Estimated by a model fitted to DFT

monoclinic ZrO2, nearest-neighbor pair of a Cl_i interstitial and P substituting for Zr by surrogate HSE06 (remark: shallow levels aren't counted) => transition level above valence band (-2/-4) 5.12 eV
bixbyite In2O3, complex of Mn substituting for In and an extra, interstitial N atom by ML-estimated HSE06 (remark: shallow levels aren't counted) => (0/-1) level measured from the valence band maximum 2.36 eV
w-aluminum nitride, vanadium interstitial next to a magnesium-for-aluminum substitution by surrogate DFT-HSE06 (remark: shallow levels aren't counted) => transition level ε(−1/0) measured from the VBM 4.8 eV
BN (F-43m), Cl occupying one N site with O at a site normally held by N as its nearest neighbour by surrogate HSE06 (remark: shallow levels aren't counted) => transition level above valence band (0/-1) 5.51 eV